Sr2LaAl3Sn2O12 (I41/acd), (101) surface; ML-r2SCAN; surface energy per unit area 1.6 J/m²
PbHfO3/KSbO3 interface on CaTiO3(001); an ML model of a dielectric-dependent hybrid + spin-orbit coupling (remark: this method failed a lab check); conduction band discontinuity ΔE_c (positive if higher in KSbO3) -2.5 eV
bilayer AlGeS; ML-r²SCAN+rVV10 (remark: this method failed a lab check); work of separation 0.25 J/m²
Rb2Na6CeTl (P-1); ML-PBEsol + spin-orbit coupling; resistivity ρ at 300 K 54 micro-ohm cm